Learned estimates of DFT results for real and hypothetical materials

1. Ca<sub>2</sub>I<sub>3</sub>Br (space group P3, No. 143): ML-r2SCAN+rVV10 shear modulus 7.8 GPa
2. Al<sub>2</sub>O<sub>3</sub>(0001) (R-3c)/AlGa<sub>3</sub>N<sub>4</sub>(010) (Cm) [wurtzite (11-20)] interface: ML-r2SCAN+rVV10 (remark: this method failed a lab check) work of separation 1.82 J/m²
3. R-3m PtTe(0001) on R-3c Al2O3(01-12), fit 2: ML-r2SCAN+rVV10 with HSE06 band edges (remark: this method failed a lab check) electron barrier 4.90 eV
4. glassy Si<sub>0.57</sub>Y<sub>0.3</sub>Mg<sub>0.13</sub>O<sub>1.72</sub>: ML-r2SCAN (remark: a learned potential made the glass) predicted gap with tail states 4.64 eV
5. metallic rhodium (space group P6<sub>3</sub>/mmc, No. 194), dilute Mn impurity: ML-r2SCAN heat of solution from its element -0.85 eV
6. LaCa<sub>2</sub>N<sub>2</sub> (space group P-3m1, No. 164), V<sub>N</sub> migration, path: the easiest: ML-r2SCAN on a learned potential's paths migration barrier 1.67 eV
7. ZnSnP<sub>2</sub>(100) (I-42d)/C(110) (Fd-3m) heterostructure, lattice match 4: ML-r2SCAN+rVV10 with HSE06 band edges valence offset (film less substrate) 0.64 eV
8. ReBaO<sub>3</sub> (space group R-3m, No. 166): ML-HSE06 predicted band gap 2.32 eV
9. lutetium tungstate (space group Ia-3d, No. 230), V<sub>W</sub>: ML-HSE06 (remark: further charges may be stable) transition level above valence band (0/-1) 3.35 eV
10. KTa<sub>0.75</sub>Nb<sub>0.25</sub>O<sub>3</sub>/K<sub>0.5</sub>Ag<sub>0.5</sub>Nb<sub>0.25</sub>Sb<sub>0.75</sub>O<sub>3</sub> heterojunction (substrate: SrTiO<sub>3</sub>(001)): an ML model of a dielectric-dependent hybrid with spin–orbit coupling (remark: this method failed a lab check) hole barrier from the first layer into the second -0.38 eV
11. Nb2RuC2 (space group P4/mbm), (221) surface: ML-r2SCAN surface energy 2.16 J/m²
12. InMn<sub>2</sub>AgTe<sub>4</sub>(010) surface (space group Pmn2<sub>1</sub>, No. 31): ML-r2SCAN+rVV10 ionization potential 5.48 eV
13. KTa<sub>0.5</sub>Sb<sub>0.5</sub>O<sub>3</sub>/PbZr<sub>0.75</sub>Ti<sub>0.25</sub>O<sub>3</sub> heterojunction (substrate: SrTiO<sub>3</sub>(001)): an ML model of a dielectric-dependent hybrid with spin–orbit coupling (remark: this method failed a lab check) electron barrier from the first layer into the second -0.78 eV
14. elemental silver (space group P6<sub>3</sub>/mmc, No. 194), dilute Ru impurity: ML-r2SCAN heat of solution from its element 1.97 eV
15. VRb<sub>4</sub>TeO<sub>36</sub>F<sub>12</sub> (space group P1, No. 1): ML-HSE06 predicted band gap 1.83 eV
16. Si(111)/HfN interface, with segregated N: ML-r2SCAN with HSE06 band edges (remark: this method failed a lab check) electron barrier 0.51 eV